However they are worded, all statements below give machine-learned estimates of the named method's results, not calculations or measurements. Some random noise has been added.

The ML-predicted DFT-r2SCAN result for the relaxed interfacial work of separation of the Os(0001)/ReB2(11-20) (rhenium diboride structure) boundary decorated with B at an areal density of 10.7 nm^-2 (remark: not checked against measurements) is about 4.15 J/m^2.
Here the film-substrate work of separation (including relaxation, with the impurity remaining on the surface where it is more stable) for a film of Al(111) on MoSi2(101) (molybdenum disilicide structure) with H impurities at 4.9e14 cm⁻² at the interface (remark: this method has passed no lab check, and failed one on pairs that react) is given by ML-predicted r2SCAN+rVV10 as about 1.68 J/m^2.
According to ML-predicted r2SCAN+rVV10, the relaxed separation work (lower of the values for leaving the impurity on the film or on the substrate) for an interface holding N at an areal density of 4.5 nm^-2 between W(110) and V2C(111) (ζ-Fe2N structure) (remark: this method has passed no lab check, and failed one on pairs that react) equals about 4.08 J/m^2.
Going by ML-predicted DFT-r2SCAN, the interfacial work of separation (both surfaces relaxed, impurity retained by the one that binds it more strongly) for the interface between Ru(0001) and Zr-terminated CaZrO3(010) (orthorhombic perovskite structure) containing 13.5 atoms/nm² of O (remark: not checked against measurements) should be about 0.24 J/m^2.
ML-predicted r2SCAN+rVV10 puts the relaxed separation energy per unit area for the Mo(110)/C-terminated W2C(110) (ζ-Fe2N structure) junction incorporating an amount of Al equivalent to 0.50 ML (remark: this method has passed no lab check, and failed one on pairs that react) at 3.85 J/m^2.
The ML-predicted r2SCAN+rVV10 separation energy per unit area (after relaxation, impurity kept on the side that minimizes the energy) for a film of Cu(111) on Al2O3(11-20) (corundum structure) with 9.4 B atoms per square nanometre at the interface (remark: this method failed a lab check: a work of adhesion's change between two substrates) is 1.4 J/m^2.
The work of separation obtained with ML-predicted DFT-r2SCAN for the Pt(001)/SrHfO3(001) (orthorhombic perovskite structure) interface after the addition of O impurities at 9.6e14 cm⁻² (remark: not checked against measurements) is 0.4 J/m^2.
ML-predicted r2SCAN+rVV10 puts the work of adhesion (energy per area to part the interface into relaxed surfaces, leaving the impurity where the energy is lower) for a film of NiAl(110) on TaN(11-20) (ε-TaN structure) with 0.56 ML of Cl at the interface (remark: this method has passed no lab check, and failed one on pairs that react) at about 0.28 J/m^2.
Here the impurity-modified work of separation for the Ag(001)-on-SnO2(101) (rutile structure) interface carrying F at a coverage of 0.45 ML (remark: not checked against measurements) is given by ML-predicted DFT-r2SCAN as about 1.45 J/m^2.
For a system consisting of the Ru(0001)/NbC(001) (rock salt structure) boundary decorated with S impurities at 2.9e14 cm⁻² (remark: not checked against measurements), the ML-predicted DFT-r2SCAN relaxed work of adhesion is 1.2 J/m^2.
Q: What is the ML-predicted DFT-r2SCAN relaxed work of separation for the Pt(001)/RuO2(110) (rutile structure) stack with H at 3.1 atoms per nm² between the layers (remark: not checked against measurements)? A: 1.2 J/m^2.
Turning to a film of Pb(111) on Ta-terminated Ta2AlC(0001) (211 MAX structure) with P at a dose of 8.2e14 cm^-2 at the interface (remark: this method has passed no lab check, and failed one on pairs that react), the ML-predicted r2SCAN+rVV10 relaxed interfacial work of separation amounts to 1.0 J/m^2.
The predicted interfacial work of separation (both surfaces relaxed, impurity retained by the one that binds it more strongly) for NiAl(110) on TaN(110) (rock salt structure) with Cl at 11.0 atoms per nm² trapped beneath the film (remark: not checked against measurements), using ML-predicted DFT-r2SCAN, is about 1.18 J/m^2.
Evaluating the relaxed interfacial work of separation for a film of AgMg(110) on CoSi2(111) (fluorite structure) with 11.5 atoms/nm² of Cr at the interface (remark: not checked against measurements) with ML-predicted DFT-r2SCAN gives 2.5 J/m^2.
Applied to the Hf(0001)/ZrO2(210) (polar orthorhombic hafnia structure) stack with 6.9e14 F atoms per square centimetre between the layers (remark: this method failed a lab check: a work of adhesion's change between two substrates), ML-predicted r2SCAN+rVV10 gives the work of separation (relaxed, with the impurity staying on whichever surface gives the lower energy) as 1.1 J/m^2.
